| crystal | symmetry | case | functional | remark | result |
|---|---|---|---|---|---|
| TlBaYSi3Se9 | P-1 | - | ML-r²SCAN | - | shear modulus 11.1 GPa |
| Cd3ZnP8 | P21 | Cd migration by the vacancy mechanism, charge: 3, path: the easiest | ML-HSE06 on a learned potential's paths | - | migration barrier 0.95 eV |
| arsenic triselenide | Cc | antisite arsenic on the selenium sublattice, growth conditions most conducive to defect formation | ML-r2SCAN with HSE06 band edges | further charges may be stable | formation energy with Fermi level in mid gap 0.83 eV |
| CaGd3Y4N8 | I4/mmm | (1 1 0) surface plane | ML-r²SCAN | - | surface energy 1.04 J/m² |
| CsH5P2S6 | P-1 | - | ML-HSE | - | electronic permittivity 3.40 |
| C8H18O4S4 | I-42d | - | ML-r2SCAN+rVV10 | - | shear modulus 6.9 GPa |
| Li3Ga2N3 | R-3m | (0001) surface plane | ML-r²SCAN | - | surface energy 0.55 J/m² |
| NiAlO(AsO4) | P2_1/c | - | ML-r²SCAN | - | hole mass 9.7 m_e |
| amorphous Sb38Ge8Te54 | - | - | an ML model of a learned potential | - | density 5.93 g/cm³ |
| CuPd(110) on CaWO4(112) (scheelite structure) | - | - | ML-r2SCAN+rVV10 with HSE06 band edges | - | electron barrier 1.68 eV |
| Sr5Sc2V4Se3O25 | P21 | - | ML-r2SCAN+U | - | hole mass 18.8 m_e |
| Mg2BeAs2 | P3m1 | - | ML-GW (G0W0 from HSE06) | - | estimated band gap 1.68 eV |
| Mg3In2Se6 | C2/m | (100) surface, from the bulk band edges | ML-r²SCAN | - | ionization energy 5.85 eV |
| Ac2InAlO6 | R-3 | antisite actinium on the aluminum sublattice | ML-DD-RSH-CAM | further charges may be stable | transition level above valence band (0/-1) 6.08 eV |
| amorphous Co64Al36 oxide | - | - | ML-r2SCAN with HSE06's shift | a learned potential made the glass; this method failed a lab check | estimated Tauc gap 3.91 eV |
| AgMg (110) bonded to NaCl (110) (rock salt structure) | - | - | ML-r2SCAN+rVV10 | this method failed a lab check | work of separation 0.44 J/m² |
| GeSe monolayer supported on IrTe2 | - | - | ML-r2SCAN+rVV10 | - | unrelaxed work of separation 0.40 J/m² |
| InAs/GaP1−xSbx (x = 0.8125) heterostructure, pseudomorphic on InP(001) | - | - | ML-HSE06 with spin–orbit coupling | this method failed a lab check | hole barrier from the first layer into the second -0.46 eV |
| KAcW2O8 | P2/c | - | ML-r²SCAN | - | electron effective mass 5.1 electron masses |
| Y2Ag3Sb3 | P1 | (0 1 0) surface plane | ML-RPBE | - | adsorption energy of CO by RPBE -0.53 eV |
| a-Ti0.9Al0.1O1.42N0.35–InGaAs2 interface | - | - | ML-r2SCAN with hybrid band edges | a learned potential made the glass; this method failed a lab check | electron barrier 1.19 eV |
| amorphous 40.8Al2O3-33.8TiO2-25.4ZrO2 (mol%) | - | - | ML-r2SCAN+rVV10 | a learned potential made the glass | formation energy -3.33 eV/atom |
| R-3m KBiS2(10-14) on P42/nmc ZrO2(100) | - | - | ML-r2SCAN+rVV10 with HSE06 band edges | - | valence offset (film less substrate) 1.79 eV |
| Ta (110) bonded to HfN (001) (rock salt structure) | - | - | ML-r2SCAN+rVV10 | this method failed a lab check | work of separation 3.42 J/m² |